Estimates, from a fitted model

Table. ML-estimated band gap [eV].
Ge0.99Sn0.01Se2: 2.34
tetragonal BeSiAg2Se4 (#82): 2.73
monoclinic Y4Ti(SO)4 (#12): 0.95
NaIn0.7Ga0.3S2: 3.10
Sr2HoTaO6: 4.62
KGaBr4: 4.54
LiGa0.3Al0.7O2: 6.70
K2Ge(AsO3)2 (P-3): 4.30
TeS1.6O0.4: 1.78
ScAsS3: 1.79
CaYSi4N7: 4.83
Sm4S3O4: 2.61
Cs7Fe7As8O34: 2.46
Ba3NdYS6: 2.71
Bi4Fe3Se10: 0.25
Rb0.1Cs0.9InSn2Se6: 1.87